Estimates, from a fitted model

Columns: ML-estimated thermal conductivity [W/(m K)]; ML-estimated Debye temperature θ_D [K]; ML-estimated enthalpy of formation ΔH_f [eV atom⁻¹]; ML-estimated Young's modulus [GPa]; ML-estimated mean atomic volume [Å³/atom]
hexagonal As1 Ba1 Cr1 O1 (P63mc): 3.21, 285, -1.72, 96, 19.90
cubic N4 Ti3 (I-43d): 8.0, 765, -1.55, 370, 9.27
C2 Rh1 Sn3: 15.4, 298, 0.05, 131, 16.99
orthorhombic Cl7 Fe2 K1 (Pna21): 1.38, 189, -1.31, 20.6, 25.6
As2 Mg1 Sn1: 5.6, 265, -0.37, 60, 27.1
Ge3 Mg8 Si1: 3.90, 496, -0.33, 105, 21.6
Ga2 Sb6 Sr5: 1.09, 217, -0.90, 56, 32.3
Ho1 S4 Ta1: 1.71, 248, -1.60, 73, 21.5
H4WNBr6: 1.08, 142, -0.52, 15.4, 21.7
Cu1 Hg1 O7 Se4 Tb6: 1.72, 290, -2.83, 120, 17.41
Cd0.94Zn0.06Se: 4.33, 187, -0.73, 44.2, 27.7
LiGaS1.97Se0.03: 7.0, 356, -1.23, 59, 20.0
RbTa0.5Nb0.5O3: 4.39, 396, -2.83, 180, 14.14
Ga10 Gd6 Nb2 O29: 1.96, 425, -2.87, 152, 12.34
Cl6 H4 S1 Ti1: 1.26, 180, -1.00, 12.9, 20.2
BaAl2GeS6: 1.01, 292, -1.37, 55, 23.3
Ge1 O6 P1 V1: 5.7, 532, -2.35, 154, 11.32
monoclinic P2 Pd1 S6 (C2/m): 8.7, 207, -0.32, 28.3, 22.1
SnSe0.96S0.04: 1.33, 190, -0.45, 45.5, 26.6
Br2 La1 S1 Zn1: 0.81, 185, -1.88, 39.2, 27.3
S7 Sm2 Zr2: 1.06, 314, -2.08, 100, 21.6
Li2HoY0.7Bi0.3F8: 2.17, 368, -3.76, 87, 12.23
La1 Ni1 O1 Se1: 2.57, 265, -2.12, 99, 17.55
cubic Hf0.85Zr0.15N0.97O0.01 (Fm-3m): 49.3, 443, -1.95, 403, 11.59
As3 Ru1: 9.7, 388, -0.35, 208, 18.08
Cl1 In1 Lu2 O4: 4.00, 313, -3.04, 122, 15.11
F12 H2 Pb7: 0.96, 179, -2.03, 40.8, 16.23
Ba6 Ce1 Ir1 O12 Sc2: 1.47, 336, -3.13, 127, 16.42
Ba1.008Sr0.112Ir0.98Si0.9: 4.99, 179, -0.72, 60, 26.1
Co1 K2 Se4 Sn1: 1.01, 174, -0.85, 27.3, 29.1
Mn8.46Fe0.54S8: 2.91, 319, -0.98, 73, 18.84
Ca0.47La0.53B6: 41.9, 888, -0.46, 341, 9.82